Within ML-DFT-r2SCAN, v_Se× in BeGa₄P₄Se (Pmn2₁) (Se-rich conditions) is found to have a defect formation energy of 3.67 eV.
Within ML-r2SCAN+rVV10, SrMgCdP2 (P21/m) is found to have an E_f of -0.94 eV atom⁻¹.
The (111) surface of MoNbC (Cmcm) was studied in ML-r2SCAN+rVV10, where its vacuum work function equals 4.32 eV.
glassy silicon lutetium oxide (Lu/(Si+Lu) = 0.18) was studied in ML-r2SCAN+rVV10 (remark: a learned potential made the glass), where its elastic modulus (E) equals 69 GPa.
Within ML-r2SCAN with HSE06 band edges, Nᵢ in AlGaN₂ (Pmc2₁) (remark: further charges may be stable) is found to have a (+1/0) thermodynamic transition level above the valence band edge of 2.21 eV.
glassy hafnium silicon potassium oxide (Si/(Hf+Si+K) = 0.05, K/(Hf+Si+K) = 0.03) was studied in ML-r2SCAN+rVV10 (remark: a learned potential made the glass), where its elastic modulus (E) equals 141 GPa.
Within ML-r2SCAN+D3, glassy Ge–As–Te (7 at.% Ge, 27 at.% As and 66 at.% Te) (remark: a learned potential made the glass) is found to have a predicted E_g (without band tails) of 0.98 eV.
Rb₃NbS₄ (Pnma) was studied in ML-r2SCAN and r2SCAN+rVV10, where its static k value equals 7.2.
The (100) facet of LaRuOsSi₂ (P4/nmm) was studied in an ML model of the study of adsorption in HSE06+D4 (starting from r2SCAN's structures), where its H* adsorption energy ΔE_ads (hybrid DFT, HSE06+D4) equals -1.15 eV.
Within ML-DFT-r2SCAN, the (114) surface of LaSc4Ir15 (Immm) is found to have a surface formation energy of 2.17 J/m^2.
Within ML-HSE06 + spin-orbit coupling, CdO/In0.1875Al0.8125N on GaN(0001) (remark: this method failed a lab check) is found to have a conduction-band edge of the second layer above that of the first layer of 1.72 eV.
The (100) surface of NaMnPaS4 (Imma) was studied in ML-DFT-r2SCAN, where its ionization potential equals 5.29 eV.
Within ML-DFT-r2SCAN, a HfPd₃/GaAs(100) Schottky contact is found to have an energy per unit interface area of 1.18 J/m^2.
Within ML-DFT-r2SCAN, ScIr₄Ga₃ (P4/mmm) is found to have a predicted energy gap of 0.00 eV.
Within an ML model of a dielectric-dependent hybrid + spin-orbit coupling, the PbHf₀.₅Sn₀.₅O₃/PbTiO₃ interface (substrate: PbSnO₃(001)) (remark: this method failed a lab check) is found to have a valence-band edge of the first layer above that of the second layer of -0.37 eV.
the Al₂O₃–Mo₃Nb interface was studied in ML-DFT-r2SCAN (remark: a learned potential made the glass), where its work of separation W_sep without relaxation equals 2.42 J/m^2.